Rough figures, taken from calculations and perturbed at random

[approximate hybrid DFT (HSE06)] zinc-blende silicon carbide, (Hᵢ–V_C) defect complex: Eb (energy cost of separating the pair) for V_C[1+] + Hᵢ[1-] -> (V_C-Hᵢ)[0] = 2.55 eV
[approximate hybrid DFT (HSE06)] ordered Hf₀.₅Zr₀.₅O₂ (Pc), (Ti_Hf–Mg_Hf) defect complex, ordered alloy phase (remark: the host may rearrange around Mg_Hf–Ti_Hf(+1)): (0/1+) level relative to the valence band maximum = 1.18 eV
[approximate hybrid DFT (HSE06)] hexagonal gallium nitride, (Ca_Ga–C_N) defect complex: Eb (energy cost of separating the pair) for n-type limit, EF = Ec = -1.08 eV
[approximate hybrid DFT (HSE06)] monoclinic hafnia (P2₁/c), (Fᵢ–S_O) defect complex (remark: S_O–F_i(+6) can rearrange into a lower defect; S_O–F_i(+6) may not be converged; S_O–F_i can rearrange into a lower defect; S_O(+8) may not be converged; F_i(+1) can rearrange into a lower defect; F_i can rearrange into a lower defect): Eb (energy cost of separating the pair) for Fermi level at the host's own trapped hole's level = 0.95 eV
[approximate DFT (r2SCAN)] ZnSe (F-43m), Cu migration by the vacancy mechanism, zinc-blende, on Zn's site, paired with a vacancy of Zn, charge -2, unpaired electrons: 1: migration barrier for 3D percolation = 1.31 eV
[approximate DFT (r2SCAN)] diamond-cubic silicon, vacancy-mediated As diffusion on the Si sublattice, neutral charge state, unpaired electrons: 1: migration barrier for 3D percolation = 0.9 eV
[approximate hybrid DFT (HSE06)] wurtzite BeO (P63mc), vacancy of Be next to a vacancy of Be (remark: v_Be–v_Be(+2) can rearrange into a lower defect; v_Be–v_Be(+1) can rearrange into a lower defect; the host may rearrange around v_Be–v_Be(+1); v_Be–v_Be can rearrange into a lower defect): (1+/2+) level relative to the valence band maximum = 0.25 eV
[approximate hybrid DFT (HSE06)] hafnium silicate (I4₁/amd), (N_O–Al_Si) defect complex (remark: Al_Si–N_O(+6) has rearranged away from the named sites; Al_Si–N_O(+6) may not be converged; N_O(+5) may not be converged; the host may rearrange around N_O(+5)): Eb (energy cost of separating the pair) for p-type limit, EF = Ev = 4.29 eV
[approximate hybrid DFT (HSE06)] molybdenite (molybdenum disulphide) (P6₃/mmc), (Se_S–O_S) defect complex: Eb (energy cost of separating the pair) for neutral defects = -0.59 eV
[approximate hybrid DFT (HSE06)] baddeleyite (zirconium dioxide), (Si_Zr–Mg_Zr) defect complex: Eb (energy cost of separating the pair) for Mg_Zr[2-] + Si_Zr[0] -> (Mg_Zr-Si_Zr)[2-] = 0.68 eV
[approximate hybrid DFT (HSE06)] α-aluminum oxide, (Hᵢ–Ge_Al) defect complex: Eb (energy cost of separating the pair) for Ge_Al[1+] + Hᵢ[1-] -> (Ge_Al-Hᵢ)[0] = 1.69 eV
[approximate hybrid DFT (HSE06)] orthorhombic disilicon dinitride oxide, Na diffusing interstitially, 1+ charge state: migration barrier along [0 0 1] = 0.35 eV